Values estimated by a neural network

Calculations on the (100) surface of Ba6Bi2AsN (space group P21/c) with ML-r2SCAN+rVV10 yield an IP of 2.45 eV.

Calculations on a (010)-oriented surface of Na₃TaTe₄ (space group Pmn2₁) with ML-r2SCAN+rVV10 yield an IP of 5.13 eV.